La5OY3 (space group No. 140) by ML-DFT-r2SCAN → avg. Im ε_inter for λ from 800 to 2500 nm 45
Ag3Pd3Zn (space group No. 166) by ML-DFT-r2SCAN → avg. Im ε_inter for λ from 800 to 2500 nm 26
In3LaNi3Sc2 (space group No. 38) by ML-DFT-r2SCAN → avg. Im ε_inter for λ from 800 to 2500 nm 30
Al4ErGe7RhTc5 (space group No. 38) by ML-DFT-r2SCAN → avg. Im ε_inter for λ from 800 to 2500 nm 19